# Neural-network predictions for real and hypothetical materials

Q: What does ML-r2SCAN give for Hf3CoC (space group Cmcm)?
A: The modulus of rigidity (G) is 91 GPa.

Q: What does an ML model of a dielectric-dependent hybrid + spin-orbit coupling give for the PbSnO3/BaSn0.25Ti0.75O3 heterojunction on LaScO3(001) (remark: this method failed a lab check)?
A: The VBM of PbSnO3 relative to BaSn0.25Ti0.75O3 is 0.51 eV.

Q: What does ML-r²SCAN+rVV10 give for amorphous SiMgPOx (Si:Mg:P = 57:26:17) (remark: a learned potential made the glass)?
A: The E_form is -2.87 eV per atom.

Q: What does ML-r2SCAN give for a dilute Cu solute in Ge (space group I41/amd)?
A: The solution energy E_sol (elemental solute reference) is 0.72 eV.

Q: What does ML-r2SCAN give for amorphous Al88Mg12 oxynitride with 18% N (remark: a learned potential made the glass)?
A: The E_form is -2.69 eV per atom.

Q: What does an ML model of a dielectric-dependent hybrid + spin-orbit coupling give for the Sr0.5Ca0.5ZrO3/SrSnO3 heterojunction on LaScO3(001) (remark: this method failed a lab check)?
A: The VBM of Sr0.5Ca0.5ZrO3 relative to SrSnO3 is 0.10 eV.

Task: estimate the ML-DD-RSH-CAM result for a Zr atom occupying a Sc lattice site in SrSc2S4 (space group Pnma) (remark: further charges may be stable).
Answer: (0/+) thermodynamic transition level above the valence band edge 2.44 eV

Task: estimate the ML-PBEsol result for the (001) surface plane of MgCuAs (space group I4/mmm).
Answer: WF 3.32 eV

Q: What does ML-r²SCAN+rVV10 give for Eu2CdAs2 (space group Cmc21)?
A: The modulus of rigidity (G) is 29.4 GPa.

Task: estimate the ML-r²SCAN with hybrid band edges result for the amorphous Be0.7Ta0.3O1.45/ML MoS2 heterojunction (remark: a learned potential made the glass; this method failed a lab check).
Answer: electron barrier height 2.16 eV

Q: What does ML-r2SCAN give for crystalline MoOs on amorphous HfSiO4, with 4.5 interfacial O atoms per nm² (remark: a learned potential made the glass; this method failed a lab check)?
A: The EWF is 4.95 eV.

Task: estimate the ML-r2SCAN result for Na2UPuN4 (space group I-4m2).
Answer: m_h 1.70 mₑ